* Ir₄In₆YLa (Cmcm, #63): ML-r2SCAN plasma frequency 3.30 eV
* Cr₃Mo₃Ge₂ (R32, #155): ML-r2SCAN plasma frequency 3.78 eV
* Al₈PtZr₂ (P4/mmm, #123): ML-r2SCAN plasma frequency 4.74 eV
* Sc₃Ge (Cmcm, #63): ML-r2SCAN plasma frequency 1.73 eV
* GaPt₂Mg₈ (C2/m, #12): ML-r2SCAN plasma frequency 5.14 eV
* ZnGa₂Ti₂ (Fdd2, #43): ML-r2SCAN plasma frequency 2.71 eV
* Bi₄IrRh₃Ca₂ (P4̄m2, #115): ML-r2SCAN plasma frequency 3.58 eV
* In₅Ag₂Ca (Immm, #71): ML-r2SCAN plasma frequency 5.25 eV
* Nb₃Pb₄Se₆ (P31m, #157): ML-r2SCAN+rVV10 plasma frequency 2.66 eV
* Mg₂Sc₃ (Cmcm, #63): ML-r2SCAN+rVV10 plasma frequency 2.44 eV
* Pd₃CoLi₄ (P4/mmm, #123): ML-r2SCAN plasma frequency 4.67 eV
* Ag₃Zr₄B (Pm, #6): ML-r2SCAN plasma frequency 2.35 eV
* SnAlPd₁₄ (P4/mmm, #123): ML-r2SCAN plasma frequency 4.24 eV
* Al₂Au₂Ba₃ (Immm, #71): ML-r2SCAN plasma frequency 2.83 eV
* Ta₃Ti₄N₈ (P1̄, #2): ML-r2SCAN plasma frequency 4.71 eV
* LaAu4Si2 (Cmmm): ML-r2SCAN plasma frequency 5.57 eV
* RhIrIn2 (P4/mmm): ML-r2SCAN plasma frequency 4.80 eV
* TiS₂ (R3̄m, #166): ML-r2SCAN+rVV10 plasma frequency 1.12 eV
* In₃MgBa₃ (C2/m, #12): ML-r2SCAN plasma frequency 1.97 eV
* GaTi₂ScN (P4/mmm, #123): ML-r2SCAN plasma frequency 2.90 eV
* LiY₅Hg₃Te₄Ir₂ (P4/mmm, #123): ML-r2SCAN+rVV10, from the Fermi surface mean plasma frequency 3.37 eV
* RhCu₅ (Cmmm, #65): ML-r2SCAN plasma frequency 5.68 eV
* Pt₂YSi₂ (P4/nmm, #129): ML-r2SCAN plasma frequency 4.92 eV
* Zn₃Nb₈Ti₁₆C₁₂ (P3̄m1, #164): ML-r2SCAN plasma frequency 2.33 eV